Estimates for ideal, clean interfaces

ML-predicted r²SCAN+rVV10 run on tetragonal NbP(001)/cubic Ta3Al2C(100) finished: work of separation = 4.29 J/m²
ML-predicted r²SCAN+rVV10 run on hexagonal WC(10-11)/orthorhombic Rb2PtS2(011) (remark: this method failed a lab check: work of separation) finished: work of separation = 0.9 J/m²
ML-predicted r²SCAN+rVV10 run on C40 NbGe2(0001)/tetragonal TaO2(100) finished: work of separation = 1.49 J/m²
ML-predicted r²SCAN+rVV10 run on TiSi2(010) (Cmcm)/hexagonal Ru(10-11) finished: work of separation = 5.52 J/m²
ML-predicted r²SCAN+rVV10 run on hexagonal NiSb(10-11)/tetragonal Cr5B3(001) finished: work of separation = 3.81 J/m²
ML-predicted r²SCAN+rVV10 run on P63/mmc Ti2InN(0001) on R-3c Al2O3(01-12) (remark: this method failed a lab check: work of separation) finished: work of separation = 2.44 J/m²
ML-predicted r²SCAN+rVV10 run on hexagonal TiB2(0001)/C15 PrMg2(111) finished: work of separation = 4.07 J/m²
ML-predicted r²SCAN+rVV10 run on bcc Ta(110)/fcc Cu(110) finished: work of separation = 3.86 J/m²